{"compound": "BaOs2O6", "space_group": "P6_3/mcm", "method": "ML-r2SCAN", "log-log slope of magnetic moment versus volume": 0.3}
{"compound": "Gd3CoAlTe7", "space_group": "P6_3", "method": "ML-r2SCAN", "log-log slope of magnetic moment versus volume": 0.0}